ML-r2SCAN+rVV10 gives a (331)-oriented TiN surface [Fm-3m] a work function of 3.10 eV.
ML-r2SCAN+U predicts that CuNb2SnO6 [Cmmm] has a plasma frequency of 2.29 eV.
ML-r²SCAN predicts that InNb4S8 [P63/mmc] has a plasma frequency of 1.74 eV.
an ML model of the study of adsorption in HSE06 (starting from r2SCAN's structures) predicts that a (110)-oriented PuPt5 surface [F-43m] has an adsorption energy of S by HSE06 of -2.01 eV.
ML-r2SCAN+rVV10 gives a (11-23)-oriented Hf2AsGe2 surface [R-3m] a work function of 4.32 eV.
ML-r²SCAN predicts that a dilute Ti impurity in Sn [I41/amd] has a heat of solution from its element of 0.63 eV.
ML-r2SCAN+rVV10 gives BN(110) [F-43m] on a KLuS2(0001) [R-3m] substrate (remark: this method failed a lab check) a work of separation of 0.26 J/m².
ML-HSE predicts that N on O's site in Cs3IO5 [Cmcm] (remark: further charges may be stable) has a transition level above valence band (0/-1) of 2.81 eV.
ML-r2SCANh gives Sr6PrGa(BO3)6 [R-3] a static permittivity of 11.0.
ML-HSE predicts that a (10-1)-oriented YRuO4 surface [P21/c] (from the bulk band edges) has an ionization potential of 7.17 eV.
ML-r2SCAN+rVV10 gives 2L-AlSe (remark: this method failed a lab check) a work of separation of 0.224 J/m².
ML-r²SCAN predicts that CsLiMgH4 [Pm] has a mean electron mass of 0.65 electron masses.
ML-r2SCAN on a learned potential's paths predicts that calcium diffusion via vacancies in Ca2InSbO6 [R3] (ion charge: 2, path: the easiest) has a migration barrier of 2.12 eV.
ML-r²SCAN predicts that a ZrSi2 contact on InP(001) has an interface energy of -0.19 J/m².
ML-r2SCAN with HSE06's shift gives glassy Si0.87Y0.13OxNy (N/(N+O) = 0.3) (remark: a learned potential made the glass; this method failed a lab check) a predicted Tauc gap of 5.18 eV.
ML-r²SCAN predicts that an AuIn2 contact on Ga2AsSb(001) has an interface energy of 0.62 J/m².
ML-r2SCAN with HSE06 band edges gives a Ta3B4 contact on InAs(001) (remark: this method failed a lab check) an electron barrier of -0.35 eV.
ML-r²SCAN gives C15H18NOP [P21] (for T = 300 K) an isotopically pure lattice thermal conductivity of 1.28 W/(m K).
ML-r²SCAN gives CeYZr2In3N8 [Pnma] a shear modulus of 88 GPa.
ML-HSE predicts that pyrochlore Gd2Zr2O7 has an electronic permittivity of 4.16.
ML-HSE06 with spin–orbit coupling gives GaAs0.9375P0.0625/GaAs0.25P0.625Sb0.125 (substrate: AlAs0.6875P0.3125(001)) (remark: this method failed a lab check) a hole barrier from the first layer into the second of 0.05 eV.
ML-r²SCAN gives Cs2Sn(ClO3)6 [C2/m] a mean electron mass of 3.5 electron masses.
ML-r²SCAN gives glassy As41Fe37Hf3W19 (remark: a learned potential made the glass) a formation energy of 0.08 eV/atom.
ML-r2SCAN+rVV10 predicts that glassy Ge22Se74Te4 (remark: a learned potential made the glass) has a Young's modulus of 13.2 GPa.
ML-r2SCAN with HSE06 band edges gives N_i in BaMgTaN3 [Cmcm] (at the chemical potential limit most favorable to the defect) (remark: further charges may be stable) a formation energy with Fermi level in mid gap of 2.90 eV.
an ML model of the study of a defect (r2SCAN, against HSE06's band edges, with one trapped carrier's self-interaction removed) gives Ga_Ge in ZnGeO3 [Pnma] (remark: further charges may be stable) a defect's formation energy in mid-gap, under the growth that favours it of 0.75 eV.
ML-r²SCAN gives glassy B0.42La0.41Si0.17OxNy (N/(N+O) = 0.06) (remark: a learned potential made the glass) a static dielectric constant of 13.1.
ML-r2SCAN+rVV10 with HSE06 band edges predicts that Sr3SiO(100) [Pnma]/RuIn3(101) [P42/mnm] has a valence offset (film less substrate) of 0.18 eV.
ML-r2SCAN on a learned potential's paths gives silver diffusion via vacancies in AgAlS2 [I-42d] (ion charge: 1, path: the easiest) a migration barrier of 0.48 eV.
ML-r2SCAN+U gives Na3CuFe2O6 [C2/m] an energy of formation of -1.59 eV per atom.
ML-r2SCAN+rVV10 gives LaOF(101) [P4/nmm] on an Ag2BaSnSe4(100) [I222] substrate, lattice match 2 (remark: this method failed a lab check) a work of separation of 0.52 J/m².
ML-r2SCAN+rVV10 gives F-43m ZnTe(110) on Fm-3m ThO2(110) (remark: this method failed a lab check) a work of separation of 0.67 J/m².